Estimates for ideal, clean interfaces

cubic MgAg(110) on cubic AlP(100) was studied in ML-r2SCAN+rVV10 (remark: this method failed a lab check: work of separation), where its work of separation (WoS) equals 1.34 J m-2. Within ML-r2SCAN+rVV10, half-Heusler YPtSb(110) on rhombohedral KPrO2(0001) is found to have a work of separation (WoS) of 0.49 J m-2. Within ML-r2SCAN+rVV10, hexagonal Ti(10-10) on orthorhombic AgCu2PS4(010) (remark: this method failed a lab check: work of separation) is found to have a work of separation (WoS) of 3.69 J m-2. tetragonal Pd4Se(001) on CsCl-type YAg(100) was studied in ML-r2SCAN+rVV10, where its work of separation (WoS) equals 4.89 J m-2.